These calculated values have been blurred a little, so none is exact.

The approximate HSE06 value of the band alignment shift δ(E_Ge − E_Si) for interstitial oxygen at the interface of germanium grown on (110)-oriented silicon (1.59×10¹⁴ per cm²) is 0.02 eV.
The short answer is that the approximate HSE06 pairing energy for neutral pair from neutral constituents (positive if bound) for the Ge<sub>C</sub>-Mg<sub>C</sub> complex in carbon (C) (Fd-3m, No. 227) is 2.57 eV.
Result for interstitial oxygen at the interface of germanium grown on (111)-oriented silicon (1.95×10¹⁴ per cm²), approximate r2SCAN level, segregation energy relative to bulk silicon: -0.03 eV.
The charge-state transition level (0/-1) referenced to the VBM for the C<sub>S</sub>-Ti<sub>Mo</sub> complex in 2H-molybdenum(IV) sulfide, according to approximate HSE06, is 0.34 eV.
If approximate HSE06 is used for the N<sub>O</sub>-V<sub>Al</sub> complex in alpha-aluminium oxide (R-3c, No. 167) (remark: N_O–v_Al can rearrange into a lower defect; v_Al can rearrange into a lower defect), the resulting pairing energy for neutral pair from neutral constituents (positive if bound) is about 3.76 eV.
Within the approximate HSE06 (Ansatz, on a learned potential's structure, mesh ang: 32) approximation, the segregation energy per defect for a Σ5 twist (100) grain boundary in Cu with its roomy atom taken out takes the value about -0.77 eV.
With exchange and correlation described by approximate r²SCAN with HSE06 band edges, the n-type barrier height for Nb3Rh on diamond(111) (remark: this method failed its lab check) is about 4.11 eV.
Entry for N_Ge or N_Si at the Si<sub>0.5</sub>Ge<sub>0.5</sub>/Ge(001) heterointerface (1.55×10¹⁴ per cm²) (remark: another sort of site lies lower; the alloy is an ordered stand-in): approximate HSE06 substitutional impurity energy in the bulk of the germanium, referenced to the principal interfacial site = about 0.5 eV.
For the a-HfO<sub>2</sub>/W<sub>3</sub>Ba interface (remark: a learned potential made the glass; doubtful), the p-type barrier height expected from approximate r²SCAN with HSE06 band edges is about 4.23 eV.
If you need the metastable charge-state transition level (+7/+6) referenced to the VBM for the C<sub>O</sub>-Ta<sub>Hf</sub> complex in ordered Hf<sub>0.5</sub>Zr<sub>0.5</sub>O<sub>2</sub> (Pc, No. 7, an ordered alloy) (remark: the host may rearrange around C_O–Ta_Hf(+7); C_O–Ta_Hf(+7) may not be converged), approximate HSE06 gives about 3.23 eV.
Q: What is the approximate HSE06 charge-state transition level (+5/+3) under the CBM for N<sub>O</sub> in ordered Hf<sub>0.5</sub>Zr<sub>0.5</sub>O<sub>2</sub> (Pc, No. 7, an ordered alloy) (remark: the host may rearrange around N_O(+5); N_O(+5) may not be converged)? A: 4.8 eV.
For Sr<sub>Hf</sub> in o-hafnium dioxide (Pca2<sub>1</sub>, No. 29), the charge-state transition level (0/-2) under the CBM at the approximate HSE06 level of theory is 4.95 eV.
Entry for the Zn<sub>Al</sub>-Cu<sub>i</sub> complex in α-aluminium oxide (remark: Zn_Al–Cu_i(+2) can rearrange into a lower defect; Zn_Al–Cu_i can rearrange into a lower defect): approximate r2SCAN pairing energy for (Zn<sub>Al</sub>-Cu<sub>i</sub>)<sup>+2</sup> formed from Zn<sub>Al</sub><sup>0</sup> + Cu<sub>i</sub><sup>+2</sup> (positive if bound) = 1.28 eV.
Result for SnS2 on HfNI (remark: this method failed a lab check: barrier for holes), approximate r²SCAN+rVV10 with HSE06 band edges level, valence band offset E<sub>v</sub>(bottom layer) − E<sub>v</sub>(top layer): 2.2 eV.
The approximate r²SCAN+rVV10 with HSE06 band edges result for the n-type barrier height of NiSi(001)/HfSiO<sub>4</sub>(110) (remark: this method failed a lab check: a barrier's change between two metals on one substrate) is 2.32 eV.
